All values below are estimates from a machine-learned model of what the named method would give, not calculations or measurements. Some random noise has been added.

Our estimated r²SCAN estimate of the interfacial work of separation (both surfaces relaxed, impurity retained by the one that binds it more strongly) for the interface between TiAl(101) and Al-terminated 211 MAX-structured Ti₂AlN(0001) containing F at a dose of 9.3e14 cm^-2 (remark: not checked against measurements) is about 0.4 J/m^2.
In this work, the interfacial work of separation (both surfaces relaxed, impurity retained by the one that binds it more strongly) for CuAl2-structured Ni₂B(101) covered first with 7.9 atoms/nm² of S and then with Fe(110) (remark: this method has passed no lab check, and failed one on pairs that react) at the estimated r2SCAN+rVV10 level is about 1.6 J/m^2.
If you need the dopant segregation energy for interstitial Pd located at the Si(111)/CoSi₂ boundary (remark: an idealized interface), estimated r²SCAN gives -0.62 eV.
We report the estimated r²SCAN best-site segregation energy for the Be_Si substitutional defect at the interface of BaSi on Si(001) (remark: an idealized interface) as -1.58 eV.
For an extra F atom between lattice sites at an interface site in the ZrGe₂/SiGe(001) stack (remark: an idealized interface), the segregation energy (best interface site versus semiconductor bulk, negative values favour pile-up) expected from estimated r²SCAN is about -0.8 eV.
The value we adopt for the estimated r²SCAN dopant segregation energy (best interface site relative to the semiconductor interior, negative if the interface is preferred) of one As atom in place of a host Si atom at the interface of HfN on SiGe(110) (remark: an idealized interface) is about -1.6 eV.
If estimated HSE06 is used for Zr on Ti's site next to interstitial Au in rutile TiO2 (P42/mnm), the resulting binding energy for neutral defects (energy released on pairing) is about 0.5 eV.
The short answer is that the estimated r²SCAN solute segregation energy (energy with the dopant at its preferred interface site less that with it in the semiconductor) for the Zn interstitial at the interface that Si(110) forms with Au (remark: an idealized interface) is -2.5 eV.
In the estimated r2SCAN+rVV10 description of a layer of Ir(111) on a substrate of rhombohedral MoB2-structured MoB₂(101̄4) with an amount of B equivalent to 0.17 ML sandwiched between them (remark: this method has passed no lab check, and failed one on pairs that react), the interfacial work of separation (both surfaces relaxed, impurity retained by the one that binds it more strongly) is 4.43 J/m^2.
According to estimated HSE06, the pairing energy (positive means attraction) for neutral pair from neutral constituents for P_Ge-Hfᵢ in germanium equals 0.6 eV.
The estimated HSE06 value of the binding energy of the complex for neutral defects (isolated defects minus complex) for a complex of a substitutional tantalum impurity and a substitutional gallium impurity in diamond cubic elemental silicon is about 0.91 eV.
